These notes report only estimates from a machine-learned model of what the named methods would give, not calculations or measurements. Some random noise has been added.

Density functional theory with ML-estimated hybrid DFT (HSE06) puts the Eb for neutral defects (energy cost of separating the pair) for a pair made of silver incorporated on the copper sublattice and a cobalt interstitial in Cu2O (Pn-3m) at 0.2 eV.
As for the titanium-indium pair (Ti_i–In_Al) in aluminum arsenide, the Eb for neutral defects (positive means attraction) with ML-estimated hybrid DFT (HSE06) comes out at about 0.95 eV.
The ML-estimated hybrid DFT (HSE06) defect binding energy (pair and separate parts all uncharged, positive means bound) for a pair of adjacent defects in MoS2 monolayer comprising substitutional carbon on the Mo site and platinum substituting for Mo is about 1.7 eV.
System: Te on C's site next to interstitial Ti in 3C-SiC (F-43m); functional: ML-estimated hybrid DFT (HSE06); E$_{bind}$ (neutral defects, energy cost of separating the pair): -0.3 eV.
The ML-estimated hybrid DFT (HSE06) functional places the binding energy (positive if they attract) (between neutral defects) for chlorine incorporated on the oxygen sublattice paired with the copper interstitial (Cl_O–Cu_i) in θ-alumina (No. 12) at about -0.76 eV.
